Estimates, from a fitted model

Columns: ML-estimated Young's modulus [GPa]; ML-estimated room-temperature thermal conductivity [W/(m K)]; ML-estimated heat of formation [eV/atom]
Na3Zr7Nb3S7: 134 9.7 -1.32
CoHfBi: 178 8.8 -0.44
Zr2V2C3N: 403 17.3 -0.97
Na2NdAlO4: 126 2.39 -2.95
Co10.8La2Ti6.2: 124 6.3 -0.30
Si3MoO9: 77 4.33 -2.69
V0.2Ti0.8N: 428 26.7 -1.67
GaTl3N: 41.3 7.9 0.17
rhombohedral ZrNi9P (R-3m, #166): 226 11.5 -0.39
Fe0.3Co0.7Si: 300 6.2 -0.46
GeAu5: 57 30.6 0.03
Fe3.56Ge0.44N0.86: 193 7.5 -0.10
Co0.9Mn0.1: 212 64 -0.04
Zr0.3Ti2.7GeC2: 313 29.4 -0.92
Zr2AlC2: 301 23.8 -0.89
Ta0.35V0.65C: 489 27.0 -0.63
Ti2VGa: 143 18.2 -0.34
FeNbAl: 224 8.8 -0.33
Hf3Al0.26Si1.74: 228 15.5 -0.78
Si2Rh: 135 42.1 -0.50
Ta0.75Y0.25C0.94: 452 29.0 -0.79
cubic Zr0.2V0.8C (Fm-3m, #225): 436 22.7 -0.62
Gd2SrAl2Se7: 60 0.68 -1.73
Ne0.92Pt0.08: 7.2 2.31 -1.09